Estimated by a model fitted to DFT

Pm-3m NdHg(111) on Fm-3m PtIn2(111) was studied in ML-estimated r2SCAN+rVV10, where its work of separation W_sep equals 2.03 J/m².

cubic Cu3Au (111) covered by C15 NdMg2 (111) was studied in ML-estimated r2SCAN+rVV10, where its work of separation W_sep equals 2.42 J/m².

Within ML-estimated r2SCAN+rVV10, tetragonal barium peroxide (001) covered by monoclinic Ni3Sn4 (001) (remark: this method failed a lab check: work of separation) is found to have a work of separation W_sep of 1.05 J/m².

rock-salt lithium fluoride (100) covered by rhombohedral Pt2Te3 (0001) was studied in ML-estimated r2SCAN+rVV10 (remark: this method failed a lab check: work of separation), where its work of separation W_sep equals 0.2 J/m².

the beryllium (0001)/lithiophosphate-structured lithium phosphate (110) interface was studied in ML-estimated r2SCAN+rVV10 (remark: this method failed a lab check: a work of adhesion's change between two substrates), where its work of separation W_sep equals 0.54 J/m².

Within ML-estimated r2SCAN+rVV10, the gallium (010)/wurtzite-structured gallium nitride (11−20) interface (remark: this method failed its lab check) is found to have a work of separation W_sep of 1.64 J/m².

β-TeO3 (0001) covered by rhombohedral rhodium trifluoride (0001) was studied in ML-estimated r2SCAN+rVV10, where its work of separation W_sep equals 3.11 J/m².

Within ML-estimated r2SCAN+rVV10, rhombohedral GST124 (0001) covered by tetragonal barium tungstate (101) is found to have a work of separation W_sep of 0.27 J/m².